Learned estimates of DFT results (not calculations).

K2SnAs2O6(111) surface [No. 123] / ML-r²SCAN / IP: 4.6 eV
potassium silicide (KSi) [No. 15], (100) surface plane / ML-r2SCAN+rVV10 / IP: 2.4 eV
MgSiO3(012) surface [No. 62] / ML-r²SCAN / IP: 6.9 eV
MgCdPu2O8 [Cmmm], (130) surface / ML-r2SCAN+U / IP: 6.5 eV
ordered BaHf0.5Zr0.5N2(111) surface [No. 51] / ML-r²SCAN / IP: 2.5 eV
lanthanum magnesium platinum oxide (La2MgPtO6) [No. 14], (011) surface plane / ML-r²SCAN / IP: 3.8 eV
Cu2O(SO4) [Pnnm], (110) surface / ML-r²SCAN / IP: 7.2 eV
LiGaGeO4(110) surface [No. 74] / ML-r²SCAN / IP: 6.6 eV
yttrium tantalum oxide (YTa3O9) [No. 11], (10-2) surface plane / ML-r²SCAN / IP: 7.1 eV
scandium tungsten nitride (Sc2WN4) [No. 55], (120) surface plane / ML-r²SCAN / IP: 4.7 eV
GeAs(112) surface [No. 12] / ML-r2SCAN+rVV10 / IP: 5.2 eV
NbOCl2 [C2/m], (110) surface / ML-r²SCAN / IP: 6.2 eV
Tl2BaTe2 [R-3m], (0001) surface / ML-r2SCAN+rVV10 / IP: 4.1 eV
TeSeO4(100) surface [No. 46] / ML-PBEsol / IP: 6.8 eV
manganese scandium selenide (Mn6Sc2Se9) [No. 162], (2-1-12) surface plane / ML-r²SCAN / IP: 5.1 eV
sodium silver scandium chloride (Na2AgScCl6) [No. 225], (210) surface plane / ML-r²SCAN / IP: 6.6 eV